Machine-learning estimates, not calculations

Calculations on tetragonal Sn (110) on hexagonal Ti2InN (0001) with ML-predicted r2SCAN+rVV10 yield a work of separation of 3.2 J/m².